ML-HSE06 predicts that K₂Ni(H₂As₂O₇)₂·2H₂O (No. 2) has a predicted electronic band gap of 5.3 eV.